Ag2 In3 in P-3m1 / ML-DFT-r2SCAN / states at Fermi level with spin-orbit coupling: 0.340 per eV per atom
Lu1 Te6 Y1 in Amm2 / ML-r2SCAN+rVV10 / states at Fermi level with spin-orbit coupling: 0.214 per eV per atom
La1 Pt1 Sn2 Zn1 in P4/nmm / ML-DFT-r2SCAN / states at Fermi level with spin-orbit coupling: 0.293 per eV per atom
Ag1 Al3 Mn2 in P4/mmm / ML-DFT-r2SCAN / states at Fermi level with spin-orbit coupling: 0.352 per eV per atom
ScNiPd2 in Cmcm / ML-DFT-r2SCAN / states at Fermi level with spin-orbit coupling: 0.588 per eV per atom
HfMnReAl5 in I4mm / ML-DFT-r2SCAN / states at Fermi level with spin-orbit coupling: 0.412 per eV per atom
Al1 Co4 Mn4 Zn3 in P6_3/mmc / ML-DFT-r2SCAN / states at Fermi level with spin-orbit coupling: 0.476 per eV per atom
B5 Bi1 Mg6 in Cmmm / ML-DFT-r2SCAN / states at Fermi level with spin-orbit coupling: 0.257 per eV per atom